Estimates for ideal, clean interfaces

According to surrogate r²SCAN+rVV10, ZrAl3(101) covered by MgB2(10-11) has a work of interfacial separation of 2.59 J/m^2.

According to surrogate r²SCAN+rVV10, Rb2PbCl6(111) covered by V2AlC(0001) (remark: this method failed a lab check: work of separation) has a work of interfacial separation of 2.81 J/m^2.

At the surrogate r²SCAN+rVV10 level, P-6m2 WC(10-10) on P42/mnm CoF2(101) (remark: this method failed a lab check: work of separation) shows a work of interfacial separation of 0.72 J/m^2.

At the surrogate r²SCAN+rVV10 level, P42/mnm RuO2(110) on Pnma IrGe(001) shows a work of interfacial separation of 1.7 J/m^2.

According to surrogate r²SCAN+rVV10, the interface between TiAl(101) and NbN(110) (rock salt type) (remark: this method has passed no lab check, and failed one on pairs that react) has a work of separation (WoS) of 3.58 J/m^2.

According to surrogate r²SCAN+rVV10, Zr5Te4(110) covered by Gd2BiO2(001) has a work of interfacial separation of 1.64 J/m^2.

At the surrogate r²SCAN+rVV10 level, Pnma TiB(001) on C2/m MnPS3(001) (remark: this method failed a lab check: work of separation) shows a work of interfacial separation of 2.22 J/m^2.

At the surrogate r²SCAN+rVV10 level, P-3m1 SiTe2(01-11) on P6/mmm CoSn(20-21) shows a work of interfacial separation of 1.43 J/m^2.

According to surrogate r²SCAN+rVV10, K2S(110) covered by Li(110) (remark: this method failed a lab check: work of separation) has a work of interfacial separation of 0.53 J/m^2.

According to surrogate r²SCAN+rVV10, the interface between Rh(001) and V-terminated V3Si(111) (A15 type) (remark: this method has passed no lab check, and failed one on pairs that react) has a work of separation (WoS) of 5.75 J/m^2.

According to surrogate r²SCAN+rVV10, PtGe(101) covered by Cr3C2(001) has a work of interfacial separation of 3.42 J/m^2.

According to surrogate r²SCAN+rVV10, PtGe2(010) covered by Nb3Pt(100) has a work of interfacial separation of 3.41 J/m^2.

At the surrogate r²SCAN+rVV10 level, ZrCoBi(110) covered by IrGe4(0001) (remark: this method failed a lab check: work of separation) shows a work of interfacial separation of 2.31 J/m^2.

According to surrogate r²SCAN+rVV10, Pm-3m RuAl(110) on P3221 SiO2(10-11) (remark: this method failed a lab check: work of separation) has a work of interfacial separation of 2.15 J/m^2.

According to surrogate r²SCAN+rVV10, R-3c PrAlO3(01-12) on I4/mmm Sr2ZnN2(001) has a work of interfacial separation of 1.37 J/m^2.

According to surrogate r²SCAN+rVV10, Cu2GeS3(010) covered by MoC(11-20) (remark: this method failed a lab check: work of separation) has a work of interfacial separation of 2.69 J/m^2.

At the surrogate r²SCAN+rVV10 level, Rb2PbCl6(110) covered by Co2MnSi(111) (remark: this method failed a lab check: work of separation) shows a work of interfacial separation of 1.88 J/m^2.

At the surrogate r²SCAN+rVV10 level, Fm-3m Ir(100) on Fm-3m Pd(111) shows a work of interfacial separation of 4.7 J/m^2.

According to surrogate r²SCAN+rVV10, P63/mmc Cr2AlC(0001) on Fddd TiSi2(111) has a work of interfacial separation of 4.19 J/m^2.

At the surrogate r²SCAN+rVV10 level, RuSb2(010) covered by SrTl(110) (remark: this method failed a lab check: work of separation) shows a work of interfacial separation of 1.46 J/m^2.

According to surrogate r²SCAN+rVV10, YAg(110) covered by TiB2(10-12) has a work of interfacial separation of 3.26 J/m^2.

According to surrogate r²SCAN+rVV10, Nb2Se(001) covered by HfSiS(001) has a work of interfacial separation of 0.8 J/m^2.

At the surrogate r²SCAN+rVV10 level, GaPO4(0001) covered by ZrTe(10-11) (remark: this method failed a lab check: work of separation) shows a work of interfacial separation of 2.73 J/m^2.

At the surrogate r²SCAN+rVV10 level, Pnma BaCu2Se2(101) on R-3m Sb2Te2Se(0001) shows a work of interfacial separation of 0.35 J/m^2.

At the surrogate r²SCAN+rVV10 level, TiN(001) on SrHfO3(001) (orthorhombic perovskite structure) (remark: this method failed a lab check: a work of adhesion's change between two substrates) shows a work of separation (WoS) of 1.17 J/m^2.

At the surrogate r²SCAN+rVV10 level, TiAl3(101) covered by NbRh3(111) shows a work of interfacial separation of 4.47 J/m^2.

According to surrogate r²SCAN+rVV10, BaMoO3(100) covered by TiAl(110) has a work of interfacial separation of 3.56 J/m^2.

According to surrogate r²SCAN+rVV10, Sr2B2O5(100) covered by GaP(110) has a work of interfacial separation of 0.7 J/m^2.

According to surrogate r²SCAN+rVV10, Rb2PtCl6(100) covered by Nb3Si2(100) (remark: this method failed a lab check: work of separation) has a work of interfacial separation of 1.77 J/m^2.

At the surrogate r²SCAN+rVV10 level, NbPd3(001) covered by Cd(10-11) shows a work of interfacial separation of 2.87 J/m^2.

At the surrogate r²SCAN+rVV10 level, Fm-3m LaP(100) on R-3m KNdS2(10-14) shows a work of interfacial separation of 1.11 J/m^2.

At the surrogate r²SCAN+rVV10 level, HoAuSn(110) covered by Co2B(101) (remark: this method failed a lab check: work of separation) shows a work of interfacial separation of 3.13 J/m^2.